Wherever a method is named below, the value is a machine-learned estimate of what it would give, not a calculation or measurement. Some random noise has been added.

Question: For In substituting for Ga and a single Pt interstitial on neighbouring sites in Ga2O3 (C2/m) (remark: all defects neutral), what is the pair binding energy in estimated HSE06? Answer: 0.0 eV.
Modelling substitutional Nb on the Sr site directly beside La substituting for Sr in tetragonal SrTiO3 (remark: all defects neutral) with estimated HSE06, one finds that the defect-defect binding energy is 0.4 eV.
Method: estimated HSE06; property: neutral-state binding energy; structure: S at an interstitial site as a nearest neighbour of one P atom in place of a host O atom in HfZrO4; value: 1.35 eV.
This section concerns the Co interstitial and In occupying one Ge site side by side in rutile GeO2, whose pair stabilization energy (energy saved by combining two neutral defects into a neutral complex) in estimated HSE06 is 3.9 eV.
